formula; space group; method; hole effective mass mp* [m_0]
rhombohedral Ba2O10ScV3; R3m, rhombohedral; ML-r2SCAN+U; 6.8